Rough figures, taken from calculations and perturbed at random

| Compound | Symmetry | System | Method | Remark | Binding energy for E_F pinned at the host's own trapped hole's level [eV] |
|---|---|---|---|---|---|
| monoclinic HfO2 | P21/c | F_O-Mg_Hf complex | approximate HSE06 | the host may rearrange around F_O–Mg_Hf(+1); the host may rearrange around Mg_Hf(+2) | 0.09 |